Machine-learning estimates (not calculations):

ML-HSE06 + SOC run on In0.375Ga0.625As/AlAs heterostructure, coherently strained to (001)-oriented In0.875Al0.125P (remark: this method failed a lab check) finished: conduction band offset (second layer relative to the first layer) = 0.56 eV